Surrogate-model predictions

monoclinic HfO₂ (P2₁/c), Sn atom occupying a Hf lattice site neighboring Ni in an interstitial position | ML-DFT-HSE06 (remark: shallow levels aren't counted) | transition level above valence band (+2/+1) 2.23 eV
4H-CSi, migration of the Ta interstitial, q = +3 | ML-estimated DFT-HSE06 | migration barrier 2.22 eV
α-Al₂O₃ (R3̄c), Br atom occupying an O lattice site neighboring a vacancy on the O sublattice | ML-estimated DFT-HSE06 (remark: shallow levels aren't counted) | transition level below conduction band (+2/+1) 4.63 eV